VNi5 (Cmmm); ML-r²SCAN (remark: probably metallic, and in good metals electrons carry most of the heat); κ_L,min: 1.51 W/mK
TbSiNi2Ge2As (P1); ML-r²SCAN (remark: probably metallic, and in good metals electrons carry most of the heat); κ_L,min: 0.91 W/mK
Au3Mn8In (P3m1); ML-r²SCAN (remark: probably metallic, and in good metals electrons carry most of the heat); κ_L,min: 0.684 W/mK
Mg6InZn (P4/mmm); ML-r²SCAN (remark: probably metallic, and in good metals electrons carry most of the heat); κ_L,min: 0.746 W/mK
ThCu4Al8 (I4/mmm); ML-r²SCAN (remark: probably metallic, and in good metals electrons carry most of the heat); κ_L,min: 1.13 W/mK
GaRuF6 (R-3); ML-r²SCAN; κ_L,min: 1.09 W/mK
Cs2K3Sb5Se10 (Cmm2); ML-r2SCAN+rVV10; κ_L,min: 0.304 W/mK
MoNiAl (F-43m); ML-r²SCAN (remark: probably metallic, and in good metals electrons carry most of the heat); κ_L,min: 1.26 W/mK